phosphorene monolayer/graphite interface by ML-r2SCAN+rVV10 -> unrelaxed work of separation 0.3 J/m²
hexagonal SiC in P6₃mc, interstitial H by an ML model of the study of a defect (r2SCAN, against HSE06's band edges) (remark: further charges may be stable) -> defect's formation energy in mid-gap, under the growth that favours it 3.0 eV
Ba7Ca21Te2W3Se32 in R-3m by ML-r2SCAN -> electronic permittivity by r2SCAN 5.7
monoclinic FeCoGe₂ in P2₁, (101) facet by ML-r2SCAN -> surface energy 1.2 J/m2
monoclinic RbOH in P2₁/m by ML-HSE06 -> electronic permittivity 2.3
Sc2SbTe5 in R-3c by ML-HSE06 -> predicted band gap 0.0 eV
monoclinic ScMoN₃ in P2₁/m by ML-r2SCAN -> mean electron effective mass 0.8 m_e
RbCdCl3 in Pnma, Ag on Cd's site by ML-r2SCAN+rVV10 with HSE06 band edges (remark: further charges may be stable) -> transition level above valence band (+1/0) 0.9 eV
NbB(010) (CrB structure)–Ir(111) interface by ML-r2SCAN+rVV10 (remark: this method failed a lab check) -> work of separation 5.4 J/m²
MnZn6 in Cmmm by ML-vdW-DF-cx -> formation energy 0.0 eV/atom
rhombohedral YZnPO in R-3m, substitutional Zr on the Y site, in the growth that favours it most by ML-r2SCAN with HSE06 band edges (remark: further charges may be stable) -> formation energy with Fermi level in mid gap 0.9 eV
Na2LiNpBr6 in P21212 by ML-HSE06 -> predicted band gap 3.9 eV
Sb₂Te₃ monolayer/As(0001) interface by ML-r2SCAN+rVV10 -> unrelaxed work of separation 0.3 J/m²
Pb16O15Cr in Cm by ML-HSE06+D3 -> predicted band gap 1.5 eV
monoclinic CuInSeS in Cc, substitutional N on the Se site by ML-r2SCAN with HSE06 band edges (remark: further charges may be stable) -> transition level above valence band (0/-1) 0.1 eV
a-Al₂O₃-Lu₂O₃ (molar ratio 67:33) by ML-r2SCAN+rVV10 (remark: a learned potential made the glass) -> Young's modulus 132 GPa
orthorhombic Ca₂Ga₂S₅ in Pbca by ML-HSE06 -> electronic permittivity 5.0
tetragonal Hf₆Nb₄Si₃Ge₃ in P4/mnc by ML-r2SCAN -> formation energy -0.8 eV/atom
CaSb2O6 in P-31m, (10-10) surface, from the bulk band edges by ML-HSE06 -> ionization energy 8.4 eV
film of crystalline Ru₃Ca on a-Al₂O₃, with 7 O/nm² at the interface by ML-r2SCAN (remark: a learned potential made the glass) -> unrelaxed work of separation 2.5 J/m²
rhombohedral Ti₃Sn₂N₅ in R-3 by ML-r2SCAN -> phonon-limited resistivity at 300 K 40 μΩ cm
cubic CaY₂ in Fd-3m by ML-r2SCAN -> phonon-limited resistivity at 300 K 73 μΩ cm
rhombohedral ScSn₂Bi₃ in R3m by ML-r2SCAN+rVV10 -> predicted band gap 0.0 eV
cubic Gd₃Mg₅Mn₃SiAs₃ in Pm-3m, (221) facet by ML-r2SCAN -> work function 3.4 eV